Task: estimate the ML-PBEsol result for monoclinic CoSn2Te12 [P2].
Answer: shear modulus 17 GPa

Q: What does ML-r²SCAN, without spin-orbit coupling, over all directions give for monoclinic HoNiSnB3O9 [P21]?
A: The electron effective mass is 1.5 electron masses.

Task: estimate the ML-r²SCAN+rVV10 with HSE06 band edges result for the KBr(001) (rock salt structure)–Ag(111) interface.
Answer: electron barrier 2.4 eV

Q: What does ML-r²SCAN+rVV10 give for I41/amd In2S3(001) grown on I-42m Cu2ZnGeS4(001) (remark: this method failed a lab check)?
A: The work of separation is 0.8 J/m².

Q: What does ML-HSE06 + spin-orbit coupling give for Ga0.5625Al0.4375As/In0.5Al0.3125Ga0.1875P (substrate: In0.3125Al0.6875P(001)) (remark: this method failed a lab check)?
A: The electron barrier from the first layer into the second is -0.1 eV.

Q: What does an ML model of the study of a defect (r²SCAN, against HSE06's band edges, with one trapped carrier's self-interaction removed) give for V on Ga's site in ScGaO3 [P63/mmc] (remark: further charges may be stable)?
A: The defect's formation energy in mid-gap, under the growth that favours it is -0.1 eV.

Q: What does ML-r2SCAN give for the (010) face of orthorhombic HfFe4Si2 [Pnnm]?
A: The surface energy is 2.4 J/m².

Q: What does ML-r²SCAN with HSE06 band edges give for a VPd3 contact on AlGaSb2(110) (remark: this method failed a lab check)?
A: The electron barrier is 0.5 eV.